Estimated by a model fitted to DFT

Nb (110)/Li3PO4 (110) | estimated r2SCAN+rVV10 (remark: this method failed a lab check: a work of adhesion's change between two substrates) | reversible work per unit area to separate the interface into two free surfaces: 0.7 J m-2
AlB2-type ThNi2 (10-10)/cubic Ba3SnO (111) | estimated r2SCAN+rVV10 | work per unit area to separate the interface into two free surfaces: 2.3 J m-2
Pt (111)/WO2 (111) | estimated r2SCAN+rVV10 (remark: this method has passed no lab check, and failed one on pairs that react) | reversible work per unit area to separate the interface into two free surfaces: 2.3 J m-2
fcc Al (100)/cubic LaMg (111) | estimated r2SCAN+rVV10 | work per unit area to separate the interface into two free surfaces: 2 J m-2
bcc Li (100)/rhombohedral BaGeF6 (11-20) | estimated r2SCAN+rVV10 (remark: this method failed a lab check: work of separation) | work per unit area to separate the interface into two free surfaces: 2.2 J m-2
fluorite-type NiSi2 (111)/tetragonal CuInSe2 (101) | estimated r2SCAN+rVV10 (remark: this method failed a lab check: work of separation) | work per unit area to separate the interface into two free surfaces: 1.1 J m-2
Sn (100)/TaSi2 (0001) | estimated r2SCAN+rVV10 (remark: this method has passed no lab check, and failed one on pairs that react) | reversible work per unit area to separate the interface into two free surfaces: 1.8 J m-2
Pm-3m TbZn(110) on Fddd Sc2S3(001) | estimated r2SCAN+rVV10 (remark: this method failed a lab check: work of separation) | work per unit area to separate the interface into two free surfaces: 1.8 J m-2
hexagonal Zn (0001)/zinc-blende BeTe (111)B | estimated r2SCAN+rVV10 (remark: this method failed a lab check: work of separation) | work per unit area to separate the interface into two free surfaces: 0.6 J m-2
P63/mmc Os(0001) on Pnma MoGe2(001) | estimated r2SCAN+rVV10 | work per unit area to separate the interface into two free surfaces: 4.2 J m-2
hexagonal Ru7B3 (0001)/rhombohedral Bi2Te3 (0001) | estimated r2SCAN+rVV10 (remark: this method failed a lab check: work of separation) | work per unit area to separate the interface into two free surfaces: 2.6 J m-2
tetragonal CsAgO (110)/monoclinic BiO2 (100) | estimated r2SCAN+rVV10 | work per unit area to separate the interface into two free surfaces: 0.7 J m-2
cubic Ir (111)/trirutile ZnSb2O6 (101) | estimated r2SCAN+rVV10 (remark: this method failed a lab check: work of separation) | work per unit area to separate the interface into two free surfaces: 1.5 J m-2
P4/mmm CoPt(001) on P-31c Ti3O(10-10) | estimated r2SCAN+rVV10 | work per unit area to separate the interface into two free surfaces: 4.6 J m-2
L12 ScRh3 (110)/cubic PbTe (110) | estimated r2SCAN+rVV10 (remark: this method failed a lab check: work of separation) | work per unit area to separate the interface into two free surfaces: 2 J m-2
cubic CoSi2 (111)/trigonal CaCd2As2 (0001) | estimated r2SCAN+rVV10 (remark: this method failed a lab check: work of separation) | work per unit area to separate the interface into two free surfaces: 1.4 J m-2
cubic HfW2 (110)/hexagonal HfB2 (0001) | estimated r2SCAN+rVV10 | work per unit area to separate the interface into two free surfaces: 6 J m-2
P21/c MoO2(100) on P63/mmc InGaO3(0001) | estimated r2SCAN+rVV10 (remark: this method failed a lab check: work of separation) | work per unit area to separate the interface into two free surfaces: 1.8 J m-2
orthorhombic RuB2 (001)/δ-Ni2Si (100) | estimated r2SCAN+rVV10 | work per unit area to separate the interface into two free surfaces: 4.7 J m-2
D0a TaNi3 (001)/orthorhombic SrN6 (113) | estimated r2SCAN+rVV10 (remark: this method failed a lab check: work of separation) | work per unit area to separate the interface into two free surfaces: 0.9 J m-2
tetragonal Hf2Ge (211)/tetragonal BaHI (001) | estimated r2SCAN+rVV10 (remark: this method failed a lab check: work of separation) | work per unit area to separate the interface into two free surfaces: 0.5 J m-2
hexagonal Ho (0001)/hexagonal Dy (0001) | estimated r2SCAN+rVV10 | work per unit area to separate the interface into two free surfaces: 2.4 J m-2
orthorhombic NiGe (101)/WC-type MoP (10-10) | estimated r2SCAN+rVV10 | work per unit area to separate the interface into two free surfaces: 2.5 J m-2
cubic LuRh2 (111)/tetragonal BaTe3 (101) | estimated r2SCAN+rVV10 (remark: this method failed a lab check: work of separation) | work per unit area to separate the interface into two free surfaces: 2.4 J m-2
bcc Nb (110)/pyrite-type RuSe2 (100) | estimated r2SCAN+rVV10 (remark: this method failed a lab check: work of separation) | work per unit area to separate the interface into two free surfaces: 3.1 J m-2
hexagonal PdTe (10-10)/wolframite NiWO4 (120) | estimated r2SCAN+rVV10 (remark: this method failed a lab check: work of separation) | work per unit area to separate the interface into two free surfaces: 0.5 J m-2
hexagonal Ti2AlC (0001)/antiperovskite Ti3InN (111) | estimated r2SCAN+rVV10 | work per unit area to separate the interface into two free surfaces: 4.9 J m-2
hexagonal Cr2AlC (0001)/hexagonal Nb4AlC3 (0001) | estimated r2SCAN+rVV10 | work per unit area to separate the interface into two free surfaces: 5.3 J m-2
Imma BaAg2(011) on P-6m2 TaN(11-20) | estimated r2SCAN+rVV10 | work per unit area to separate the interface into two free surfaces: 1.7 J m-2
P63/mmc Tl(10-11) on I-4 Ni3P(110) | estimated r2SCAN+rVV10 | work per unit area to separate the interface into two free surfaces: 1.6 J m-2
orthorhombic NbB (001)/tetragonal WB (001) | estimated r2SCAN+rVV10 | work per unit area to separate the interface into two free surfaces: 4.4 J m-2
tetragonal BiOF (001)/orthorhombic Y3TaO7 (010) | estimated r2SCAN+rVV10 | work per unit area to separate the interface into two free surfaces: 1 J m-2